crystal  symmetry  method  surface energy γ [J m⁻²]
Hf4Cr4Si7(116)  I4/mmm, tetragonal  ML-r2SCAN meta-GGA  2.1